Values estimated by a neural network for possibly hypothetical materials

Calculations on Ag2CdGeTe4 (P-421m, tetragonal) with ML-r2SCAN+rVV10 shifted to the HSE06 gap yield an estimated energy difference ΔE (absorption onset minus band gap) of 0.049 eV.
Calculations on RaCdP4O12 (P21/c, monoclinic) with ML-r2SCAN shifted to the HSE06 gap yield an estimated energy difference ΔE (absorption onset minus band gap) of 0.699 eV.